Machine-learning estimates, not calculations

Task: estimate the surrogate r2SCAN+rVV10 result for a film of CdF2(110) (Fm-3m) on Y3TaO7(100) (C2221).
Answer: work of separation per unit area 1.6 J/m²

Task: estimate the surrogate r2SCAN+rVV10 result for a film of BaMoO3(100) (Pm-3m) on Ti3AlN(110) (Pm-3m).
Answer: work of separation per unit area 4.4 J/m²